Approximate values: calculated results with some random noise added.

Our approximate r2SCAN meta-GGA estimate of the impurity energy at the interface relative to the Si interior for C in place of Ge or Si at the interface of Ge on Si(001) (1.69×10¹⁴ per cm²) is about -0.04 eV.
With the approximate HSE06 hybrid DFT functional, the binding energy of the complex (C_B′ + O_N^{×} → (C_B-O_N)′, positive means attraction) for C incorporated on the B sublattice adjacent to O incorporated on the N sublattice in hexagonal boron nitride works out to 1.67 eV.
Entry for thallium replacing germanium or silicon at the interface between the Ge layer and the Si0.25Ge0.75(001) substrate (areal density 1.59 × 10¹⁴ cm⁻²) (remark: the alloy is an ordered stand-in): approximate HSE06 hybrid DFT E_seg (relative to bulk Si0.25Ge0.75) = -0.1 eV.
Applied to C for Si in plane 2 (site 1, with 2 Ge and 2 Si as neighbours) at a contact of amorphous Ti0.50(Si,Ge)0.50 on Si0.5Ge0.5, sample 17, approximate r2SCAN (Ansatz, on VASP's structure) gives the impurity segregation energy from the bulk as about 0.02 eV.
According to approximate HSE06 hybrid DFT, the (-1/-2) charge transition level above the VBM for a Si-on-Hf antisite defect adjacent to a missing Hf atom in hafnon (hafnium orthosilicate) equals about 1.2 eV.
Entry for O-vacancy-assisted migration of O-site C in magnesia (charge state 0, unpaired electrons: 2) (remark: If the spin changes on the way, to 0 unpaired electrons, the barrier in r2SCAN could be as low as 3.45 eV; If the spin changes on the way, to 0 unpaired electrons, the barrier in HSE06 could be as low as 3.22 eV): approximate HSE06 hybrid DFT ΔEm for 3D migration = about 3.86 eV.
What does approximate r2SCAN+rVV10 with HSE06 band edges give for the valence band offset of PtS2 with respect to PtSTe of PtSTe on PtS2 (remark: this method failed a lab check: barrier for holes)? about -1.85 eV.
Based on approximate PBE0, the (-2/-3) charge transition level above the VBM for B incorporated on the Si sublattice adjacent to C incorporated on the O sublattice in low quartz (silicon dioxide) (remark: B_Si–C_O(-3) has rearranged away from the named sites; B_Si–C_O(-3) may not be converged) is estimated at 6.97 eV.
The predicted valence band offset of WSeS with respect to Mo0.25W0.75Te2 for a vertical Mo0.25W0.75Te2/WSeS heterostructure of monolayers (remark: this method failed a lab check: barrier for holes), using approximate r2SCAN+rVV10 with HSE06 band edges, is about -0.5 eV.
When orthorhombic Ag2O3(010)/tetragonal MgAs4(101) is treated with approximate r2SCAN+rVV10 with HSE06 band edges, the valence band offset of Ag2O3 with respect to MgAs4 is about -0.94 eV.
The approximate r2SCAN meta-GGA data give the ΔE relative to the closest pair (lowest found, q = +1, d = 3.85 Å) for Sb on Si's site next to a vacancy of Si in diamond cubic Si (Fd-3m) as about 0.95 eV.
In the approximate HSE06 hybrid DFT description of Ge on Al's site next to Ti on Al's site in alpha-Al2O3 (R-3c), the metastable (+1/0) charge transition level below the CBM is 2.25 eV.
We report the approximate HSE06 hybrid DFT binding energy of the complex (neutral pair from neutral constituents, positive means attraction) for Ge incorporated on the La sublattice adjacent to a missing La atom in hexagonal lanthanum(III) oxide (P-3m1) (remark: the host may rearrange around Ge_La–v_La(0); Ge_La–v_La can rearrange into a lower defect; the host may rearrange around v_La(0)) as about 3.6 eV.
In the approximate HSE06 hybrid DFT description of Ca_i diffusion in hexagonal boron nitride (charge state +2), the migration barrier within the (0 0 1) plane is about 0.01 eV.
For Ca incorporated on the Zr sublattice in monoclinic zirconium oxide (remark: the host may rearrange around Ca_Zr(0)), the metastable (0/-1) charge transition level above the VBM expected from approximate HSE06 hybrid DFT is 1.14 eV.
